# Neural-network predictions (not calculations)

formula, space group, functional, rms Fermi velocity [×10⁵ m/s]
Pd2BN, No. 148, ML-r²SCAN, 4.04
Sb2NbBi, No. 123, ML-r²SCAN, 6.37
Y4Co4PtRh, P-421m, ML-r²SCAN, 2.67
CuGaTiSe2S, No. 63, ML-r²SCAN, 2.08
Mn4CrGa4, No. 139, ML-r²SCAN, 4.17
MgIn5, No. 12, ML-r²SCAN, 13.0
Ba2Sr3CaTaIrO11, P4/mmm, ML-r²SCAN, 2.31
ZrIr4Ca3, No. 166, ML-r²SCAN, 7.73
Sr3Ge4, No. 71, ML-r²SCAN, 5.20
Zr3Sc5NiGe5Au6, No. 71, ML-r²SCAN, 2.88
Ga3Si, C2/m, ML-r²SCAN, 13.7
Ag8Au3, No. 12, ML-r²SCAN, 12.8
CaLaPd4Hf4, P4/mmm, ML-r²SCAN, 3.98
CaIn6Ga8, No. 148, ML-r²SCAN, 8.0
Mn2NiPt6, No. 12, ML-r²SCAN, 2.49
BaScHf2O8, No. 164, ML-r²SCAN, 1.44
Ba5SrMg6, No. 71, ML-r²SCAN, 3.98
Y2PtS, No. 63, ML-r²SCAN, 4.54
Hf3Ni2Dy3, No. 189, ML-r²SCAN, 1.98
CuMnGeS4, No. 19, ML-r²SCAN, 1.84
Ba2AuTi, No. 11, ML-r²SCAN, 2.12
Y5BiSe4, No. 12, ML-r2SCAN+rVV10, 5.83
Sr6Y3Zn6Cu4Ag17, No. 164, ML-r²SCAN, 5.05
CaLa2Cd2In2Ge4, No. 8, ML-r²SCAN, 4.66
Sc5MnGe2, I4/mcm, ML-r²SCAN, 1.95
TaCr3Ge4Ir16, No. 8, ML-r²SCAN, 2.57
Pd2Al, Pnma, ML-r²SCAN, 6.24
ScV6Ga6, No. 8, ML-r²SCAN, 2.07
HfPdPt6, No. 123, ML-r²SCAN, 3.89
LaAuIn5, P4/mmm, ML-r²SCAN, 8.2
Na7LiZnCo4As15, No. 123, ML-r²SCAN, 3.95
Sr17P2S4N4, P4mm, ML-r2SCAN+rVV10, 3.26